La<sub>6</sub>O<sub>18</sub>Sc<sub>2</sub>W<sub>3</sub> [R-3m, rhombohedral] / ML-DFT-HSE06 / electronic permittivity 5.20
Ti<sub>0.5</sub>Ba<sub>0.5</sub>O<sub>1.29</sub>N<sub>0.14</sub> on top of GaN / ML-r2SCAN with hybrid band edges (remark: a learned potential made the glass; this method failed a lab check) / electron barrier 1.65 eV
SiSe<sub>2</sub>(110) covered by TaSi<sub>2</sub>(0001) / ML-r2SCAN+rVV10 with HSE06 band edges (remark: this method failed a lab check) / electron barrier 0.45 eV
CGa<sub>4</sub>N<sub>3</sub>V<sub>8</sub> [P-3m1, trigonal] / ML-DFT-r2SCAN / predicted band gap 0.00 eV
FeCo3B4 [Pmm2], (010) surface / an ML model of the study of adsorption in HSE06+D4 (starting from r2SCAN's structures) / adsorption energy of O by HSE06+D4 -0.44 eV
amorphous Ge0.6Ga0.4O1.8 on GaN / ML-r2SCAN with hybrid band edges (remark: a learned potential made the glass; this method failed a lab check) / electron barrier 0.82 eV
GaP [F-43m], Zn on Ga's site, in the growth that favours it most / ML-r2SCAN with HSE06 band edges (remark: further charges may be stable) / formation energy with Fermi level in mid gap -0.17 eV
Hf<sub>5</sub>O<sub>32</sub>Th<sub>10</sub>Zr [P2, monoclinic] / ML-DFT-r2SCAN / electronic permittivity by r2SCAN 4.51
junction between β-In<sub>0.25</sub>Ga<sub>1.75</sub>O<sub>3</sub> and β-Al<sub>0.5</sub>In<sub>0.5</sub>GaO<sub>3</sub>, (001) orientation, at the in-plane lattice constant of β-Al<sub>1.5</sub>Ga<sub>0.5</sub>O<sub>3</sub> / an ML model of a dielectric-dependent hybrid + spin-orbit coupling (remark: this method failed a lab check) / electron barrier from the first layer into the second 0.10 eV
c-BN(001) contacted by Zr<sub>3</sub>In / ML-DFT-r2SCAN / interface energy 2.04 J/m²
BaCaCoO<sub>3</sub> [C2/m, monoclinic] / ML-DFT-HSE06 / electronic permittivity 4.09
melt-quenched amorphous As<sub>0.4</sub>Te<sub>0.38</sub>Se<sub>0.22</sub> / ML-r2SCAN+rVV10 (remark: a learned potential made the glass) / Young's modulus 17.8 GPa
HfRhSn4 [I4/mcm] / ML-DFT-r2SCAN / bulk modulus 96 GPa
In<sub>2</sub>AsP(110) contacted by Ba / ML-DFT-r2SCAN / interface energy -2.47 J/m²
Sr in Ag at 400 K / ML-DFT-r2SCAN / free energy of segregation to grain boundaries -0.99 eV
GaAs0.0625P0.375Sb0.5625/AlAs0.3125Sb0.6875 on InP(001) / ML-HSE06 + spin-orbit coupling (remark: this method failed a lab check) / hole barrier from the first layer into the second 0.21 eV